Compound  Space group  System  Functional  Remark  Result
Sn2Ni3Si3P6  I-43m  missing P atom (v(P)), in the growth limit that most favours this defect  ML-r²SCAN with HSE06 band edges  further charges may be stable  formation energy with Fermi level in mid gap 1.77 eV
AlInCu2SeS3  P1  Co on the In site (Co(In))  an ML model of the study of a defect (r²SCAN, against HSE06's band edges)  further charges may be stable  defect's formation energy in mid-gap, under the growth that favours it 0.16 eV
spinel MgEr2Se4  -  Ba on the Er site (Ba(Er)), in the growth limit that most favours this defect  ML-r²SCAN+rVV10 with HSE06 band edges  further charges may be stable  formation energy with Fermi level in mid gap 1.46 eV
Ga3AgAs2Te2  P-4m2  missing Te atom (v(Te)), in the growth limit that most favours this defect  ML-r²SCAN+rVV10 with HSE06 band edges  further charges may be stable  formation energy with Fermi level in mid gap 1.31 eV
TbSb3Se6  P21/m  interstitial H  an ML model of the study of a defect (r²SCAN+rVV10, against HSE06's band edges)  further charges may be stable  defect's formation energy in mid-gap, under the growth that favours it 1.38 eV
InCuS2  P-4m2  Cl on the S site (Cl(S)), in the growth limit that most favours this defect  ML-r²SCAN with HSE06 band edges  further charges may be stable  formation energy with Fermi level in mid gap 0.45 eV
InZn2AgSe4  I-42m  In on the Zn site (In(Zn)), in the growth limit that most favours this defect  ML-r²SCAN with HSE06 band edges  further charges may be stable  formation energy with Fermi level in mid gap 0.00 eV
SnAu3P7  P2_1/m  Ge on the P site (Ge(P)), in the growth limit that most favours this defect  ML-r²SCAN with HSE06 band edges  further charges may be stable  formation energy with Fermi level in mid gap 0.20 eV
W3Sc2Li2TeO16  P-1  O self-interstitial (O(i)), in the growth limit that most favours this defect  ML-r²SCAN with HSE06 band edges  further charges may be stable  formation energy with Fermi level in mid gap 2.65 eV
Ca3Sb2S7  C2/c  missing S atom (v(S)), in the growth limit that most favours this defect  ML-r²SCAN+rVV10 with HSE06 band edges  further charges may be stable  formation energy with Fermi level in mid gap 0.65 eV
Bi2Mo4O11  P2_1/c  Bi self-interstitial (Bi(i)), in the growth limit that most favours this defect  ML-r²SCAN with HSE06 band edges  further charges may be stable  formation energy with Fermi level in mid gap 3.12 eV
MgB9N  R-3m  Al on the N site (Al(N)), in the growth limit that most favours this defect  ML-r²SCAN with HSE06 band edges  further charges may be stable  formation energy with Fermi level in mid gap 4.32 eV
ordered Hg0.25Cd0.75S  P-43m  Nb on the Hg site (Nb(Hg))  an ML model of the study of a defect (r²SCAN+rVV10, against HSE06's band edges)  further charges may be stable  defect's formation energy in mid-gap, under the growth that favours it 1.02 eV
GaSb  F-43m  Mg on Ga's site, in the growth that favours it most  ML-r²SCAN+rVV10 with HSE06 band edges  further charges may be stable  formation energy with Fermi level in mid gap 0.31 eV
Ra2OTe  P4/nmm  Te on O's site, in the growth that favours it most  ML-r²SCAN+rVV10 with HSE06 band edges  further charges may be stable  formation energy with Fermi level in mid gap 3.25 eV
CaSO4  Cmcm  In on the Ca site (In(Ca)), in the growth limit that most favours this defect  ML-r²SCAN with HSE06 band edges  further charges may be stable  formation energy with Fermi level in mid gap 1.09 eV
SrNaP  P4/nmm  P self-interstitial (P(i)), in the growth limit that most favours this defect  ML-r²SCAN+rVV10 with HSE06 band edges  further charges may be stable  formation energy with Fermi level in mid gap 1.68 eV
Ba2CdN2  I4/mmm  Cd vacancy, in the growth that favours it most  ML-r²SCAN with HSE06 band edges  further charges may be stable  formation energy with Fermi level in mid gap 0.99 eV
Ca2ZnO3  Immm  Li on Zn's site, in the growth that favours it most  ML-r²SCAN with HSE06 band edges  further charges may be stable  formation energy with Fermi level in mid gap -0.65 eV
ZrCaGe2O7  C2  Cl on the O site (Cl(O)), in the growth limit that most favours this defect  ML-r²SCAN with HSE06 band edges  further charges may be stable  formation energy with Fermi level in mid gap 1.01 eV
Bi2SiO5  Cmc21  interstitial Al, in the growth that favours it most  ML-r²SCAN with HSE06 band edges  further charges may be stable  formation energy with Fermi level in mid gap 2.93 eV
Cu2ZnSnS4  I-4  Cl on S's site, in the growth that favours it most  ML-r²SCAN with HSE06 band edges  further charges may be stable  formation energy with Fermi level in mid gap 0.86 eV
AgScSe2O6  Pnma  H interstitial defect (H(i))  an ML model of the study of a defect (r²SCAN, against HSE06's band edges)  further charges may be stable  defect's formation energy in mid-gap, under the growth that favours it 1.33 eV
Ca3P2O8  R-3  P on the Ca site (P(Ca)), in the growth limit that most favours this defect  ML-r²SCAN with HSE06 band edges  further charges may be stable  formation energy with Fermi level in mid gap 3.02 eV
InSb2Se4Cl  C2/m  In on the Sb site (In(Sb)), in the growth limit that most favours this defect  ML-r²SCAN+rVV10 with HSE06 band edges  further charges may be stable  formation energy with Fermi level in mid gap 0.55 eV
NaScZrO4  Pmc21  O vacancy, in the growth that favours it most  ML-r²SCAN with HSE06 band edges  further charges may be stable  formation energy with Fermi level in mid gap -0.85 eV
TiS3  P2_1/m  N on the S site (N(S)), in the growth limit that most favours this defect  ML-r²SCAN+rVV10 with HSE06 band edges  further charges may be stable  formation energy with Fermi level in mid gap 2.55 eV
Mg2Si  Fm-3m  Sb on Si's site, in the growth that favours it most  ML-r²SCAN with HSE06 band edges  further charges may be stable  formation energy with Fermi level in mid gap 0.08 eV
yttrium gallium garnet (Ga5Y3O12)  -  Li interstitial defect (Li(i))  an ML model of the study of a defect (r²SCAN, against HSE06's band edges)  further charges may be stable  defect's formation energy in mid-gap, under the growth that favours it 0.60 eV
C7H8ClNO  P21/c  interstitial O, in the growth that favours it most  ML-r²SCAN with HSE06 band edges  further charges may be stable  formation energy with Fermi level in mid gap 1.86 eV
GaS  P-6m2  interstitial Cu, in the growth that favours it most  ML-r²SCAN+rVV10 with HSE06 band edges  further charges may be stable  formation energy with Fermi level in mid gap 1.33 eV
SnBaS3  Pnma  I on the S site (I(S)), in the growth limit that most favours this defect  ML-r²SCAN+rVV10 with HSE06 band edges  further charges may be stable  formation energy with Fermi level in mid gap 0.91 eV